None of the values below was calculated or measured; each is a machine-learned estimate of what the named method would yield. Some random noise has been added.

For a system consisting of TaB(101) (CrB structure) covered first with 9.3 atoms of H per square nanometre and then with Al(111) (remark: this method has passed no lab check, and failed one on pairs that react), the ML-estimated r2SCAN+rVV10 relaxed adhesion energy (work per area to split the interface, minimized over which surface keeps the impurity) is about 1.86 J/m2.
What does ML-estimated HSE06 give for the neutral-pair binding energy (positive when the pair is more stable than its separate neutral parts) of one F atom in an interstitial position immediately neighbouring one Zr atom in an interstitial position in bixbyite Sc2O3? 6.2 eV.
The ML-estimated HSE06 number for the incremental binding energy (separate cluster and interstitial minus the combined complex, all neutral) of a single Na interstitial held at a dopant-vacancy complex of composition Al4V in Ge (Fd-3m) is 0.9 eV.
Modelling Ge containing an interstitial Ag atom attached to a vacancy whose nearest neighbours include three In with ML-estimated HSE06, one finds that the attachment energy (one extra neutral interstitial joining a neutral cluster, positive if bound) is about 2.3 eV.
Checked the ML-estimated r2SCAN dopant segregation energy (positive if the dopant prefers the semiconductor interior to every interface site) for an interface between SrSi (relaxed from COD 1538529) and Si(110) containing Be on a host lattice site (remark: an idealized interface) and got -1.8 eV.
Based on ML-estimated HSE06, the pair binding strength (energy by which the neutral pair lies below its separate neutral constituents) for a pair of adjacent defects in zinc-blende AlAs comprising Te substituting for As and a single Li interstitial is estimated at about 0.6 eV.
For a system consisting of a substitutional B atom placed at the Mg (hcp)-on-Ge(001) interface (remark: an idealized interface), the ML-estimated r2SCAN dopant segregation energy (best interface site relative to the semiconductor interior, negative if the interface is preferred) is -0.31 eV.
For interstitial vanadium added to a vacancy with one Mg on neighbouring lattice sites in Si (Fd-3m) (remark: all defects neutral), the incremental interstitial binding energy expected from ML-estimated HSE06 is about 2.6 eV.
The binding energy that ML-estimated HSE06 assigns to a complex of a substitutional Ag atom and a single vacancy at nearest-neighbour separation in Ge (Fd-3m) (remark: all defects neutral) is 1.6 eV.
System: one Zn atom in an interstitial position at the interface of LaSi on Ge(110) (remark: an idealized interface); functional: ML-estimated r2SCAN; energy of segregation (dopant at the optimal interface site minus dopant in the semiconductor): -2.32 eV.
If you need the best-site segregation energy for F at an interstitial site at the interface between Ir and Si(110) (remark: an idealized interface), ML-estimated r2SCAN gives about -1.2 eV.
Using ML-estimated HSE06, we find that the binding energy (neutral pair relative to its separate neutral parts, positive if bound) for a pair of adjacent defects in InP comprising a single In vacancy and substitutional Ge on the In site is about 1.1 eV.
Estimated impurity-modified work of separation for an interface holding F at an areal density of 8.6 nm^-2 between Pb(111) and V-ended V2AlC(0001) (211 MAX structure) (remark: this method has passed no lab check, and failed one on pairs that react) (ML-estimated r2SCAN+rVV10): 0.9 J/m2.
